Estimated by a model fitted to DFT

GeO2 (space group P42/mnm), interstitial Mo, q = 0, rutile by ML-predicted HSE06 -> migration barrier 1.6 eV
cubic Sc2O3 (space group Ia-3), complex of Mg on the Sc sublattice and the Cd_Sc substitutional defect at nearest-neighbour separation by surrogate HSE06 (remark: shallow levels aren't counted) -> transition level above valence band (+1/0) 0.54 eV